Estimates, from a fitted model

Table. ML-estimated Debye temperature θ_D [K].
Nb1 Ta1 Ti1 V1 Y1 | 220
Nd3Zn13Rh4 | 290
B2 Mn1 Pd2 | 360
CoAg₂Ge₀.₉Mn₀.₁Se₄ (Ama2) | 180
Cr1 Cs1 S2 | 250
FeH₁₂C₂N₂I₃O₆ | 220
Mn1 Mo2 O10 P2 | 460
H₂₁C₂₅ | 300
As7 Er2 Ir12 La1 Pd5 | 240
Bi2 Sr1 (Fd3̄m) | 150
Rh₀.₇Pb₂.₃ | 130
Lu1 Se4 V1 | 190
Rh0.8Pd0.2 | 440
Ho1 O9 Ru2 Sr3 | 410
C3 Zr2 | 690
V₀.₆₂Nb₀.₃₈ | 320